Machine-learning estimates, not calculations

With ML-estimated HSE06, we obtain for Cd_{Hf}-Y_{Zr} in hafnium zirconate (HfZrO4) [Pc, monoclinic] (ordered alloy structure) a binding energy (positive if they attract) (between neutral defects) of 0.69 eV.